formula, space group, functional, direct-transition absorption onset at α = 1 × 10⁴ cm⁻¹ [eV]
MgTlAlGeAs₄, "I-4, no. 82", ML-r2SCAN+rVV10 shifted to the HSE06 gap, 1.19
GeAlP, "C2/m, no. 12", ML-r2SCAN shifted to the HSE06 gap, 1.75
Au₂ZnSiSe₄, "P2₁, no. 4", ML-r2SCAN+rVV10 shifted to the HSE06 gap, 2.42
RbPaAs₂, "R-3m, no. 166", ML-r2SCAN+rVV10 shifted to the HSE06 gap, 1.99
SrBiBS₄, "C2/m, no. 12", ML-r2SCAN shifted to the HSE06 gap, 2.97
Ag2HfTiO5, P-1, ML-r2SCAN shifted to the HSE06 gap, 3.47
Sr₂BiSc₃O₈, "R3m, no. 160", ML-r2SCAN shifted to the HSE06 gap, 4.38
CsRbCu₂Se₂, "P2₁/m, no. 11", ML-r2SCAN+rVV10 shifted to the HSE06 gap, 2.71